# Neural-network predictions for materials that may not exist (not calculations)

When monoclinic LaZrO [C2/m, No. 12] is calculated with ML-DFT-r2SCAN, the sunlight absorbed by an opaque piece is 45.9 %.
We ran ML-DFT-r2SCAN on orthorhombic Ba$_{2}$Y$_{3}$ [Cmce, No. 64] and found that its sunlight absorbed by an opaque piece is 43.1 %.
When rhombohedral Ca$_{4}$Zn$_{3}$Si [R-3m, No. 166] is calculated with ML-DFT-r2SCAN, the sunlight absorbed by an opaque piece is 35.5 %.
We ran ML-DFT-r2SCAN on orthorhombic Nd$_{3}$Cu$_{4}$Zn$_{4}$ [Immm, No. 71] and found that its sunlight absorbed by an opaque piece is 31.4 %.
When Hf2Zn8Ga13Pt5 [C2/m] is calculated with ML-DFT-r2SCAN, the sunlight absorbed by an opaque piece is 36.4 %.
When tetragonal Ce$_{2}$CrIn$_{8}$ [P4/mmm, No. 123] is calculated with ML-DFT-r2SCAN, the sunlight absorbed by an opaque piece is 33.9 %.
When trigonal Sc$_{2}$Ga$_{5}$ [P3$_{1}$21, No. 152] is calculated with ML-DFT-r2SCAN, the sunlight absorbed by an opaque piece is 36.3 %.
When InCaFe2 [Immm] is calculated with ML-DFT-r2SCAN, the sunlight absorbed by an opaque piece is 44.0 %.
We ran ML-DFT-r2SCAN on TaTi2Nb3Ge2Pb [P4/nmm] and found that its sunlight absorbed by an opaque piece is 42.5 %.
We ran ML-DFT-r2SCAN on orthorhombic CaZn$_{5}$ [Cmmm, No. 65] and found that its sunlight absorbed by an opaque piece is 21.5 %.
We ran ML-DFT-r2SCAN on cubic LaCo$_{2}$AlSi [F-43m, No. 216] and found that its sunlight absorbed by an opaque piece is 45.9 %.
We ran ML-DFT-r2SCAN on rhombohedral Ge$_{8}$Bi$_{3}$Ru$_{6}$O$_{22}$ [R-3m, No. 166] and found that its sunlight absorbed by an opaque piece is 76.0 %.